Machine-learning estimates, not calculations

compound	theory	remark	work of separation [J/m²]
tetragonal BaMoO$_{4}$(001)/cubic ZnAl$_{2}$O$_{4}$(110)	estimated r²SCAN+rVV10	-	0.92
orthorhombic ScGe(010)/tetragonal Sn(101)	estimated r²SCAN+rVV10	-	1.42
Fm-3m PtSn2(111) on Cmce Ga(001)	estimated r²SCAN+rVV10	-	1.25
P4/mcc NbTe4(111) on P42/mnm MoO2(100)	estimated r²SCAN+rVV10	-	0.47
3C-Ag(110)/cubic LaPd$_{3}$(100)	estimated r²SCAN+rVV10	-	2.34
tetragonal Zr$_{2}$Si(101)/cubic Ar(111)	estimated r²SCAN+rVV10	this method failed a lab check: work of separation	0.18
La(001)/Pd$_{2}$Si(11−21) (Fe2P type) interface	estimated r²SCAN+rVV10	this method has passed no lab check, and failed one on pairs that react	2.77
Pnma Ca2Ge(001) on F-43m CdTe(111)A	estimated r²SCAN+rVV10	-	1.17
RuAl(110)/CaO(001) (rock salt type) interface	estimated r²SCAN+rVV10	this method failed a lab check: a work of adhesion's change between two substrates	1.06
cubic LaNi$_{2}$(100)/trigonal Ti$_{2}$O(0001)	estimated r²SCAN+rVV10	-	3.74
fcc Cu(100)/tetragonal CuBSe$_{2}$(101)	estimated r²SCAN+rVV10	this method failed a lab check: work of separation	1.75
Pm-3m MgAg(110) on C2/m TaAs2(20-1)	estimated r²SCAN+rVV10	-	2.01
Fd-3m Ge(110) on I-42d CuGaSe2(101)	estimated r²SCAN+rVV10	-	1.11
cubic CoAl(110)/monoclinic PbTi$_{3}$O$_{7}$(100)	estimated r²SCAN+rVV10	this method failed a lab check: work of separation	1.04
body-centered cubic V(110)/cubic TaIr$_{3}$(100)	estimated r²SCAN+rVV10	-	6.28
3C-Ag(100)/orthorhombic Ag$_{2}$SO$_{4}$(001)	estimated r²SCAN+rVV10	this method failed a lab check: work of separation	1.2